ZnAu₂(SO₄)₄ (space group Fdd2) was studied in ML-DFT-r2SCAN, where its hole effective mass along [001] equals 11.3 m_e. Within ML-r2SCAN+rVV10, C₂₈H₂₆Cu₂N₆Se₄ (space group P-1) is found to have a hole effective mass along [001] of 5.0 m_e. K₂LiCa₂F₇ (space group P-42₁m) was studied in ML-DFT-r2SCAN, where its hole effective mass along [001] equals 14.3 m_e. Within ML-DFT-r2SCAN, Cs₂Pb₃SnF₁₂ (space group R-3m) is found to have a hole effective mass along [001] of 10.4 m_e. La₃GaTe₆ (space group Cmc2₁) was studied in ML-r2SCAN+rVV10, where its hole effective mass along [001] equals 0.82 m_e. K₃SbSe₂ (space group P-62m) was studied in ML-r2SCAN+rVV10, where its hole effective mass along [001] equals 0.71 m_e. Within ML-DFT-r2SCAN, HgV2O6 (space group P-31m) is found to have a hole effective mass along [001] of 0.69 m_e. Within ML-r2SCAN+rVV10, SiCl3F (space group Pbca) is found to have a hole effective mass along [001] of 11.2 m_e. K₃RbMnCl₆ (space group R-3c) was studied in ML-r2SCAN+U+rVV10, where its hole effective mass along [001] equals 9.3 m_e. Ba₃H₅Cl (space group Cmcm) was studied in ML-DFT-r2SCAN, where its hole effective mass along [001] equals 0.93 m_e. InKPbBr₆ (space group P312) was studied in ML-r2SCAN+rVV10, where its hole effective mass along [001] equals 4.9 m_e. Within ML-r2SCAN+rVV10, Cs₅AgP₂ (space group R-3m) is found to have a hole effective mass along [001] of 1.08 m_e. Within ML-DFT-r2SCAN, CsRbSeF₆ (space group P3) is found to have a hole effective mass along [001] of 11.9 m_e. BaCa₂ZrO₅ (space group Immm) was studied in ML-DFT-r2SCAN, where its hole effective mass along [001] equals 3.7 m_e. Within ML-r2SCAN+rVV10, CaSr₂Sb₂ (space group P-3m1) is found to have a hole effective mass along [001] of 0.109 m_e. Within ML-DFT-r2SCAN, LiScHfS4 (space group Imma) is found to have a hole effective mass along [001] of 1.07 m_e. Pb3O4 (space group Pbam) was studied in ML-DFT-r2SCAN, where its hole effective mass along [001] equals 1.09 m_e. CaAl₂SnO₆ (space group P2₁/c) was studied in ML-DFT-r2SCAN, where its hole effective mass along [001] equals 4.4 m_e. YTiW6O18 (space group Cm) was studied in ML-r2SCAN+U, where its hole effective mass along [001] equals 3.2 m_e. CsTiZnB₂O₈ (space group P-1) was studied in ML-DFT-r2SCAN, where its hole effective mass along [001] equals 11.4 m_e. Within ML-DFT-r2SCAN, LiZr₂N₃ (space group Immm) is found to have a hole effective mass along [001] of 0.92 m_e. Cs₂MnBr₂H₄ (space group I4/mmm) was studied in ML-r2SCAN+U+rVV10, where its hole effective mass along [001] equals 3.6 m_e. Within ML-r2SCAN+rVV10, Mg₃O₂Br₂ (space group Pnma) is found to have a hole effective mass along [001] of 5.3 m_e. C12H8Cl2CoO4 (space group Fdd2) was studied in ML-r2SCAN+rVV10, where its hole effective mass along [001] equals 11.0 m_e. Tl₄SnBr₅ (space group I4/mmm) was studied in ML-r2SCAN+rVV10, where its hole effective mass along [001] equals 1.18 m_e. Within ML-DFT-r2SCAN, SnTh3S8 (space group I4/mmm) is found to have a hole effective mass along [001] of 0.97 m_e. K₂TlFeO₄ (space group I-4) was studied in ML-r2SCAN+U, where its hole effective mass along [001] equals 8.8 m_e. Within ML-DFT-r2SCAN, BaZn₂P₂O₈ (space group P-3) is found to have a hole effective mass along [001] of 6.9 m_e. Within ML-r2SCAN+rVV10, Ir₂S₂ICl (space group P2) is found to have a hole effective mass along [001] of 2.40 m_e. Sr₃Pb₂O₇ (space group P4/nmm) was studied in ML-DFT-r2SCAN, where its hole effective mass along [001] equals 3.0 m_e. Within ML-DFT-r2SCAN, Sr₃EuPdO₆ (space group R-3c) is found to have a hole effective mass along [001] of 6.4 m_e. Within ML-r2SCAN+rVV10, MgGaBiBr3Cl3 (space group C2/c) is found to have a hole effective mass along [001] of 1.51 m_e.